{"formula": "KAgTcBr₆", "sg": "#163", "xc": "ML-HSE", "estimated E_gap [eV]": 2.27}
{"formula": "Rb2KInF6", "sg": "C2/m", "xc": "ML-HSE", "estimated E_gap [eV]": 7.56}
{"formula": "BaSrAg₄Si₂S₈", "sg": "#122", "xc": "ML-HSE", "estimated E_gap [eV]": 1.88}
{"formula": "K2Mg3Cl8", "sg": "C2/m", "xc": "ML-HSE", "estimated E_gap [eV]": 6.58}
{"formula": "NaCN", "sg": "#99", "xc": "ML-DD-RSH-CAM", "estimated E_gap [eV]": 9.05}
{"formula": "Ca₂Ir₂GaZn", "sg": "#99", "xc": "ML-HSE", "estimated E_gap [eV]": 0.00}
{"formula": "Te₂As₉Pd₁₂SeS₁₂", "sg": "#3", "xc": "ML-HSE", "estimated E_gap [eV]": 0.00}
{"formula": "CrBi4Cu3W8O32", "sg": "P-1", "xc": "ML-HSE", "estimated E_gap [eV]": 1.71}
{"formula": "Ga₂ZrO₅", "sg": "#63", "xc": "ML-HSE", "estimated E_gap [eV]": 5.29}
{"formula": "Li4HgTeO6", "sg": "C2", "xc": "ML-HSE", "estimated E_gap [eV]": 3.08}
{"formula": "Ba₅Ta₄O₁₅", "sg": "#166", "xc": "ML-HSE", "estimated E_gap [eV]": 4.71}
{"formula": "Sr₃SnOSe₄", "sg": "#29", "xc": "ML-HSE", "estimated E_gap [eV]": 2.68}
{"formula": "ZnCd3Se4", "sg": "P-43m", "xc": "ML-HSE", "estimated E_gap [eV]": 1.68}
{"formula": "TiTaBi₂", "sg": "#11", "xc": "ML-HSE", "estimated E_gap [eV]": 0.00}
{"formula": "KLi7(P2O7)2", "sg": "P-1", "xc": "ML-HSE", "estimated E_gap [eV]": 7.46}
{"formula": "Cd₉Te₇Se₂", "sg": "#36", "xc": "ML-G0W0 with spin-orbit coupling", "estimated E_gap [eV]": 1.46}
{"formula": "C13H21NO2", "sg": "P-1", "xc": "ML-GW (G₀W₀@r²SCAN)", "estimated E_gap [eV]": 6.80}
{"formula": "Ca₄Mn₃PtO₁₂", "sg": "#148", "xc": "ML-HSE", "estimated E_gap [eV]": 2.31}
{"formula": "TbBr₃", "sg": "#167", "xc": "ML-G0W0 with spin-orbit coupling", "remark": "4f levels left out", "estimated E_gap [eV]": 6.14}
{"formula": "Zr₁₃Hg₆Os₈Pd₄Au₄", "sg": "#5", "xc": "ML-HSE", "estimated E_gap [eV]": 0.00}
{"formula": "Sr₄MgRe₂O₁₂", "sg": "#166", "xc": "ML-HSE", "estimated E_gap [eV]": 3.23}
{"formula": "Tl2VSe2F", "sg": "P-1", "xc": "ML-HSE", "estimated E_gap [eV]": 1.32}
{"formula": "CdAsSe₂Cl", "sg": "#12", "xc": "ML-G0W0 with spin-orbit coupling", "estimated E_gap [eV]": 1.67}
{"formula": "BaRuF₅", "sg": "#15", "xc": "ML-HSE", "estimated E_gap [eV]": 2.70}